Properties predicted by machine learning for possibly hypothetical materials (not simulated directly):

* triclinic MgTiZnC$_{2}$O$_{9}$ (P-1): ML-r2SCAN+U electron effective mass along [001] 13.2 m0
* LiCrF5 (C2/c): ML-r2SCAN+U electron effective mass along [001] 4.8 m0
* triclinic Ba$_{4}$Mg$_{3}$Zn$_{3}$Sn$_{2}$F$_{24}$ (P-1): ML-r2SCAN electron effective mass along [001] 1.56 m0
* orthorhombic CaMnOS (Cmc2$_{1}$): ML-r2SCAN electron effective mass along [001] 1.40 m0
* orthorhombic K$_{2}$BO$_{2}$(OH) (Pnma): ML-r2SCAN electron effective mass along [001] 0.54 m0
* CaLaAsH2 (Cmcm): ML-r2SCAN electron effective mass along [001] 0.31 m0
* orthorhombic Ba$_{2}$CdBiSb (Cmc2$_{1}$): ML-r2SCAN+rVV10 electron effective mass along [001] 0.142 m0
* tetragonal AgTlSnI$_{4}$ (I4mm): ML-r2SCAN+rVV10 electron effective mass along [001] 3.9 m0
* BeSiB2As4 (I-4): ML-r2SCAN electron effective mass along [001] 0.42 m0
* orthorhombic CsCdInPbBr$_{6}$ (Ima2): ML-r2SCAN+rVV10 electron effective mass along [001] 0.70 m0
* monoclinic Y$_{2}$Br$_{3}$ (C2/m): ML-r2SCAN+rVV10 electron effective mass along [001] 1.31 m0
* orthorhombic Ge$_{3}$H$_{9}$Br$_{3}$O$_{2}$ (P2$_{1}$2$_{1}$2$_{1}$): ML-r2SCAN+rVV10 electron effective mass along [001] 1.84 m0
* monoclinic NaLiPbBr$_{4}$ (Cm): ML-r2SCAN+rVV10 electron effective mass along [001] 0.96 m0
* Rb3Sc(AlO3)2 (I41/amd): ML-r2SCAN electron effective mass along [001] 0.50 m0
* orthorhombic Ca$_{2}$LaCuTe$_{4}$ (Cmcm): ML-r2SCAN+rVV10 electron effective mass along [001] 1.01 m0
* Ca4Cd2InCuSn2Te10 (C2): ML-r2SCAN+rVV10 electron effective mass along [001] 0.39 m0
* RbFeCO3 (Ibca): ML-r2SCAN electron effective mass along [001] 12.1 m0
* monoclinic Na$_{2}$LaAlWO$_{8}$ (C2/m): ML-r2SCAN electron effective mass along [001] 2.36 m0
* AtCl (Cmcm): ML-r2SCAN+rVV10 electron effective mass along [001] 0.51 m0
* orthorhombic Sc$_{3}$InTe$_{6}$ (Cmc2$_{1}$): ML-r2SCAN+rVV10 electron effective mass along [001] 1.00 m0
* rhombohedral MgCd$_{2}$UO$_{6}$ (R3): ML-r2SCAN electron effective mass along [001] 22.7 m0
* NiGe2O5 (Cm): ML-r2SCAN+U electron effective mass along [001] 0.35 m0
* rhombohedral N$_{9}$H$_{27}$Ge$_{4}$ (R-3): ML-r2SCAN+rVV10 electron effective mass along [001] 0.66 m0
* rhombohedral Li$_{2}$Si$_{3}$S (R3m): ML-r2SCAN+rVV10 electron effective mass along [001] 0.55 m0
* tetragonal Sr$_{2}$MgAs$_{2}$O$_{8}$ (P4): ML-r2SCAN electron effective mass along [001] 0.47 m0
* tetragonal KRbTl$_{2}$Cl$_{8}$ (I-4): ML-r2SCAN+rVV10 electron effective mass along [001] 0.84 m0
* orthorhombic ZnZrO$_{3}$ (Cmc2$_{1}$): ML-r2SCAN electron effective mass along [001] 0.49 m0
* Al3RuO6 (R-3): ML-r2SCAN electron effective mass along [001] 10.5 m0
* rhombohedral Ag$_{4}$Mn$_{3}$O$_{8}$ (R32): ML-r2SCAN+U electron effective mass along [001] 0.98 m0
* rhombohedral Ta$_{2}$Ru$_{3}$Sn$_{2}$ (R3m): ML-r2SCAN electron effective mass along [001] 0.39 m0
* Ta2Fe3Sn2 (R3m): ML-r2SCAN electron effective mass along [001] 0.89 m0
* tetragonal PdAlBrO$_{6}$ (P4$_{2}$nm): ML-r2SCAN electron effective mass along [001] 2.16 m0